Surrogate-model predictions

formula, space group, system, theory, remark, result
polar orthorhombic HfO2, -, complex of Lu substituting for Hf and one S atom in place of a host O atom at nearest-neighbour separation, estimated HSE06, shallow levels aren't counted, position of the +5/+3 level above the VBM 1.15 eV
beta-Ga2O3, C2/m, Sc_Ga substitution paired with a Ga_i interstitial, surrogate HSE06, shallow levels aren't counted, energy of the +3/+1 transition above the valence band top 3.64 eV
wurtzite ZnO, -, first-neighbour pair formed by one Li atom in place of a host Zn atom and Be substituting for Zn, ML-predicted HSE06, shallow levels aren't counted, 0/-1 charge-state transition energy above the VBM 0.62 eV